Throughout this document, values are a machine-learned model's estimates of what the named functional would produce, not calculations or measurements. Some random noise has been added.

Here the incremental binding energy (separate cluster and interstitial minus the combined complex, all neutral) for the N4V complex in silicon (Si) after capturing one Nb atom in an interstitial position is given by ML-predicted HSE as 0.18 eV.
With the ML-predicted HSE functional, the cumulative binding energy for the vacancy-dopant cluster SSe2V in diamond-cubic Ge (Fd-3m) (remark: all defects neutral) works out to 6.7 eV.
Checked the ML-predicted HSE E_bind (energy released on pairing) for neutral defects for Re on Ge's site next to interstitial N in diamond-cubic Ge (Fd-3m) and got 2.2 eV.
Next is interstitial Na bound to a monovacancy with two P substituted in its first shell in Si, where ML-predicted HSE puts the neutral-interstitial binding energy at 2.4 eV.
The E_bind for neutral defects (isolated defects minus complex) for In on Ge's site next to Re on Ge's site in zinc-blende SiGe (F-43m, an ordered alloy), according to ML-predicted HSE, is 0.3 eV.
The short answer is that the ML-predicted HSE cumulative binding energy for a vacant site bordered by three C and one Mg in substitutional positions in Si-I (remark: all defects neutral) is 4.36 eV.
In this work, the binding energy E_b for neutral pair from neutral constituents (positive if bound) for the Zn-Cu pair (Zn_Si–Cu_i) in zinc-blende Si0.5Ge0.5 (ordered alloy structure) at the ML-predicted HSE level is 1.5 eV.
